Estimates for ideal, clean interfaces

Task: estimate the ML-predicted r²SCAN+rVV10 result for Al-terminated Ta₂AlC (0001) with an Ag (001) overlayer (remark: this method has passed no lab check, and failed one on pairs that react).
Answer: ideal work of separation 2.68 J m⁻²

Q: What does ML-predicted r²SCAN+rVV10 give for rutile-structured TiO₂ (110) with a RuAl (110) overlayer (remark: this method failed a lab check: a work of adhesion's change between two substrates)?
A: The ideal work of separation is 1.64 J m⁻².

Task: estimate the ML-predicted r²SCAN+rVV10 result for orthorhombic PtGe (001) on a tetragonal ZnGeAs₂ (100) substrate (remark: this method failed a lab check: work of separation).
Answer: ideal work of separation 1.52 J m⁻²

Task: estimate the ML-predicted r²SCAN+rVV10 result for orthorhombic BaPd (010) on a monoclinic Ni₃Sn₄ (001) substrate.
Answer: ideal work of separation 1.25 J m⁻²

Q: What does ML-predicted r²SCAN+rVV10 give for cubic Au (100) on a tetragonal LaSF (101) substrate (remark: this method failed a lab check: work of separation)?
A: The ideal work of separation is 1.05 J m⁻².

Task: estimate the ML-predicted r²SCAN+rVV10 result for hexagonal NbSe₂ (0001) on a tetragonal Zr₅Te₄ (110) substrate.
Answer: ideal work of separation 1.03 J m⁻²

Task: estimate the ML-predicted r²SCAN+rVV10 result for Fm-3m ThGe(100) on Pm-3m YMg(100).
Answer: ideal work of separation 1.98 J m⁻²

Task: estimate the ML-predicted r²SCAN+rVV10 result for hexagonal Be (101̄1) on a hexagonal Pt₂B (101̄0) substrate.
Answer: ideal work of separation 3.77 J m⁻²

Q: What does ML-predicted r²SCAN+rVV10 give for orthorhombic ZrSi (001) on a trigonal MgCl₂ (0001) substrate (remark: this method failed a lab check: work of separation)?
A: The ideal work of separation is 0.3 J m⁻².

Task: estimate the ML-predicted r²SCAN+rVV10 result for F-43m VFeSb(100) on Fd-3m CoAl2O4(100).
Answer: ideal work of separation 2.43 J m⁻²

Task: estimate the ML-predicted r²SCAN+rVV10 result for tetragonal Sn (100) on a cubic NaI (100) substrate (remark: this method failed a lab check: work of separation).
Answer: ideal work of separation 0.26 J m⁻²

Q: What does ML-predicted r²SCAN+rVV10 give for cubic Ag (110) on a cubic PdCu₃ (110) substrate?
A: The ideal work of separation is 2.47 J m⁻².

Task: estimate the ML-predicted r²SCAN+rVV10 result for cubic LaRu₂ (111) on an orthorhombic NdGaO₃ (110) substrate (remark: this method failed a lab check: work of separation).
Answer: ideal work of separation 2.22 J m⁻²

Task: estimate the ML-predicted r²SCAN+rVV10 result for Ba(110) on BaO-ended BaZrO3(001) (cubic perovskite structure) (remark: this method failed a lab check: a work of adhesion's change between two substrates).
Answer: ideal work of separation 0.66 J m⁻²

Task: estimate the ML-predicted r²SCAN+rVV10 result for tetragonal Hf₅Te₄ (100) on a rhombohedral Ge₄As₂Te₇ (0001) substrate (remark: this method failed a lab check: work of separation).
Answer: ideal work of separation 0.42 J m⁻²

Task: estimate the ML-predicted r²SCAN+rVV10 result for cubic VTc (111) on a monoclinic NbTe₂ (201̄) substrate.
Answer: ideal work of separation 2.08 J m⁻²

Q: What does ML-predicted r²SCAN+rVV10 give for Na₂O (111) with an Ag (001) overlayer (remark: this method failed a lab check: a work of adhesion's change between two substrates)?
A: The ideal work of separation is 0.54 J m⁻².

Q: What does ML-predicted r²SCAN+rVV10 give for monoclinic NbAs₂ (201̄) on a rhombohedral PtCoO₂ (011̄2) substrate?
A: The ideal work of separation is 1.87 J m⁻².

Task: estimate the ML-predicted r²SCAN+rVV10 result for cubic YPt₂ (100) on an orthorhombic Ru₂Si (001) substrate.
Answer: ideal work of separation 3.4 J m⁻²

Q: What does ML-predicted r²SCAN+rVV10 give for cubic Pt (110) on an orthorhombic Pt₃Ge₂ (101) substrate?
A: The ideal work of separation is 3.48 J m⁻².

Task: estimate the ML-predicted r²SCAN+rVV10 result for cubic Cu₁₅Si₄ (100) on a hexagonal TiSe (101̄0) substrate.
Answer: ideal work of separation 1.45 J m⁻²

Q: What does ML-predicted r²SCAN+rVV10 give for P6/mmm HfB2(11-20) on Cmc21 Ca3Ti2O7(110) (remark: this method failed a lab check: work of separation)?
A: The ideal work of separation is 2.46 J m⁻².

Task: estimate the ML-predicted r²SCAN+rVV10 result for Y(0001) on CaTiO3(001) (orthorhombic perovskite structure) (remark: this method failed a lab check: a work of adhesion's change between two substrates).
Answer: ideal work of separation 2.24 J m⁻²

Q: What does ML-predicted r²SCAN+rVV10 give for R32 Ni3S2(21-31) on P21/m MoTe2(001)?
A: The ideal work of separation is 0.34 J m⁻².

Q: What does ML-predicted r²SCAN+rVV10 give for hexagonal Ti (101̄1) on a cubic Yb (100) substrate?
A: The ideal work of separation is 2.19 J m⁻².

Task: estimate the ML-predicted r²SCAN+rVV10 result for cubic Ra (110) on a cubic TbZn (100) substrate.
Answer: ideal work of separation 1.33 J m⁻²

Task: estimate the ML-predicted r²SCAN+rVV10 result for Cmcm HfSi2(001) on Cmcm HfGe2(010).
Answer: ideal work of separation 2.64 J m⁻²

Q: What does ML-predicted r²SCAN+rVV10 give for Fd-3m Bi2Sn2O7(110) on Pnma CaTiO3(100)?
A: The ideal work of separation is 0.93 J m⁻².

Task: estimate the ML-predicted r²SCAN+rVV10 result for tetragonal Rb₂CaH₄ (001) on an orthorhombic ThS₂ (100) substrate.
Answer: ideal work of separation 0.24 J m⁻²

Task: estimate the ML-predicted r²SCAN+rVV10 result for hexagonal Pm (0001) on a cubic CsH (100) substrate (remark: this method failed a lab check: work of separation).
Answer: ideal work of separation 0.62 J m⁻²

Q: What does ML-predicted r²SCAN+rVV10 give for cubic LaPt₂ (111) on a hexagonal Co (0001) substrate?
A: The ideal work of separation is 3.17 J m⁻².

Task: estimate the ML-predicted r²SCAN+rVV10 result for hexagonal PdTe (101̄0) on an orthorhombic Ru₅Si₃ (110) substrate.
Answer: ideal work of separation 2.54 J m⁻²